Crystal & Symmetry & Method & Logarithmic volume derivative of the magnetic moment \\
\hline
CaCo$_{2}$BY & Cmcm & ML-DFT (r2SCAN) & 2.86 \\